# Predictions of a model fitted to DFT (not simulated directly)

[ML-r2SCAN] ScTa3 [R-3m]: resistivity ρ at 300 K = 81 μΩ cm